| crystal | symmetry | case | theory | defect formation enthalpy ΔHf [eV] |
|---|---|---|---|---|
| Ge4 Pb1 Se1 Te4 | R3m | neutral lead vacancy, lead-rich environment | ML-r2SCAN | 1.0 |
| Ga2 N1 Zr4 | I41/amd | neutral zirconium vacancy, zirconium-rich environment | ML-r2SCAN | 2.3 |